Learned estimates of DFT results for known or invented materials (not simulated directly).

Sc₂Zr₂Hf₆C₉ (P4/nmm, #129) by ML-r2SCAN, quasi-harmonic to first order -> direction-averaged linear expansion coefficient αL(300 K) computed with the r2SCAN functional 5.9 10⁻⁶/K
V₂SnBr₆ (P3̄1m, #162) by ML-r2SCAN+rVV10, quasi-harmonic to first order -> direction-averaged linear expansion coefficient αL(300 K) computed with the r2SCAN functional 19.6 10⁻⁶/K
Mn₄As₃ (C2/m, #12) by ML-r2SCAN+rVV10 -> αV/3 at 300 K 16.2 10⁻⁶/K
Rh₂CdO₄ (Pnma, #62) by ML-r2SCAN, quasi-harmonic to first order -> direction-averaged linear expansion coefficient αL(300 K) computed with the r2SCAN functional 7.3 10⁻⁶/K
AlSb (P6₃/mmc, #194) by ML-r2SCAN, quasi-harmonic to first order -> direction-averaged linear expansion coefficient αL(300 K) computed with the r2SCAN functional 15.5 10⁻⁶/K
Ta₂Zn₄O₉ (P3̄c1, #165) by ML-r2SCAN, quasi-harmonic to first order -> direction-averaged linear expansion coefficient αL(300 K) computed with the r2SCAN functional 9.4 10⁻⁶/K
ZnV₁₂Al₂Mn₂Ge₅ (Pmmm, #47) by ML-r2SCAN, quasi-harmonic to first order -> direction-averaged linear expansion coefficient αL(300 K) computed with the r2SCAN functional 10.6 10⁻⁶/K
Zr5Al3C (P63/mcm) by ML-r²SCAN -> αV/3 at 300 K 7.5 10⁻⁶/K
Co₂Fe₄Y₆Si₃ (Pmc2₁, #26) by ML-r²SCAN -> αV/3 at 300 K 10.3 10⁻⁶/K
LiHg (P63/mmc) by ML-r2SCAN, quasi-harmonic to first order -> direction-averaged linear expansion coefficient αL(300 K) computed with the r2SCAN functional 33.0 10⁻⁶/K
Cs₂GeSe₃ (C2/m, #12) by ML-r2SCAN+rVV10, quasi-harmonic to first order -> direction-averaged linear expansion coefficient αL(300 K) computed with the r2SCAN functional 28.1 10⁻⁶/K
Y7Zr8VN16 (P-1) by ML-r2SCAN, quasi-harmonic to first order -> direction-averaged linear expansion coefficient αL(300 K) computed with the r2SCAN functional 7.3 10⁻⁶/K